Crystal & Theory & Remark & n-type barrier height [eV] \\
\hline
Fm-3m Rh(100) on Pnma BaSi2O5(100), fit 2 & ML-r2SCAN+rVV10 with HSE06 band edges & this method failed a lab check & 3.07 \\
tetragonal CuAu(110) on a zircon-type NbBO$_4$(110) substrate & ML-r2SCAN+rVV10 with HSE06 band edges & this method failed a lab check & 0.49 \\
tetragonal Hf$_3$Te$_2$(001) on a tetragonal InGaAs$_2$(100) [zincblende (110)] substrate & ML-r2SCAN+rVV10 with HSE06 band edges & this method failed a lab check & 0.05 \\
P42/n Nb3Si(100) on Fd-3m C(100) & ML-r2SCAN+rVV10 with HSE06 band edges & this method failed a lab check & 4.09 \\
marcasite-type NiSb$_2$(110) on a trigonal Cs$_2$PtC$_2$(10-10) substrate & ML-r2SCAN+rVV10 with HSE06 band edges & this method failed a lab check & 1.55 \\
orthorhombic Co$_2$Si(101) on a rhombohedral InF$_3$(10-14) substrate, fit 2 & ML-r2SCAN+rVV10 with HSE06 band edges & this method failed a lab check & 1.40 \\
rhombohedral PdCoO$_2$(0001) on a tetragonal PrOBr(001) substrate & ML-r2SCAN+rVV10 with HSE06 band edges & this method failed a lab check; 4f levels left out & 1.76 \\
Pm-3m LuPd(110) on P63mc AlN(0001)B, fit 4 & ML-r2SCAN+rVV10 with HSE06 band edges & this method failed a lab check & 2.12 \\
tetragonal ZrSiSe(001) on a triclinic HfZrO$_4$(001) [baddeleyite (001)] substrate & ML-r2SCAN+rVV10 with HSE06 band edges & this method failed a lab check & 1.83 \\
hexagonal NbN(10-12) on a tetragonal Tb$_2$O$_2$Te(101) substrate, fit 2 & ML-r2SCAN+rVV10 with HSE06 band edges & this method failed a lab check; 4f levels left out & 0.23 \\
cubic Ir$_3$Ge$_7$(110) on a monoclinic Ta$_2$O$_5$(100) substrate & ML-r2SCAN+rVV10 with HSE06 band edges & this method failed a lab check & 0.58 \\
monoclinic TiO(201) on a monoclinic Sc$_2$Si$_2$O$_7$(110) substrate & ML-r2SCAN+rVV10 with HSE06 band edges & this method failed a lab check & 1.13 \\
cubic HoTl(110) on a cubic Cu$_3$NbSe$_4$(110) substrate & ML-r2SCAN+rVV10 with HSE06 band edges & this method failed a lab check; 4f levels left out & 0.59 \\
cubic LuS(100) on a cubic SnF$_3$(100) substrate & ML-r2SCAN+rVV10 with HSE06 band edges & this method failed a lab check & 0.56 \\
orthorhombic TiSi(110) on a cubic SrSe(100) substrate & ML-r2SCAN+rVV10 with HSE06 band edges & this method failed a lab check & 1.00 \\
P6/mmm ZrB2(10-11) on Pm-3m BaZrO3(100) & ML-r2SCAN+rVV10 with HSE06 band edges & this method failed a lab check & 1.20 \\
L12 VRh$_3$(110) on a zinc-blende ZnTe(110) substrate & ML-r2SCAN+rVV10 with HSE06 band edges & this method failed a lab check & 1.12 \\
Fm-3m ErAs(100) on F-43m ZnS(110) & ML-r2SCAN+rVV10 with HSE06 band edges & this method failed a lab check; 4f levels left out & 1.38 \\
cubic LaPd$_3$(111) on a cubic NaBr(100) substrate & ML-r2SCAN+rVV10 with HSE06 band edges & this method failed a lab check & 1.48 \\
I4/mcm Mo5Si3(110) on I222 Ag2BaSnS4(001) & ML-r2SCAN+rVV10 with HSE06 band edges & this method failed a lab check & 0.92 \\
Pm-3m YPt3(100) on Cm AlGa3N4(010) [wurtzite (11-20)] & ML-r2SCAN+rVV10 with HSE06 band edges & this method failed a lab check & 1.83 \\
monoclinic Pt$_6$Si$_5$(001) on a cubic HfPdSn(100) substrate & ML-r2SCAN+rVV10 with HSE06 band edges & this method failed a lab check & 0.20 \\
cubic Ir(111) on a monoclinic PbTi$_3$O$_7$(001) substrate & ML-r2SCAN+rVV10 with HSE06 band edges & this method failed a lab check & 1.27 \\
I4/mcm Ni2B(101) on F-43m AlSb(110) & ML-r2SCAN+rVV10 with HSE06 band edges & this method failed a lab check & 0.96 \\